formula  space group  functional  result
triclinic Cu7La10O22  P-1  ML-r2SCAN+U  hole mass 2.37 m_e
orthorhombic Al13B6C2Si3  Pbca  ML-r2SCAN  bulk modulus 134 GPa